Machine-learning estimates, not calculations

| crystal | symmetry | case | theory | result |
|---|---|---|---|---|
| 4H-carborundum | P6$_3$mc | complex formed by vanadium replacing Si and Zn replacing C | surrogate HSE06 | binding energy (positive if they attract) (vanadium_Si(+1) + Zn_C(0) → vanadium_Si–Zn_C(+1)) 1.42 eV |
| diamond cubic elemental silicon | Fd-3m | Ti-N pair (Ti$_{\mathrm{Si}}$–N$_{\mathrm{i}}$) | surrogate HSE06 | binding energy (positive if they attract) (Ti_Si(0) + N_i(0) → Ti_Si–N_i(0)) 0.7 eV |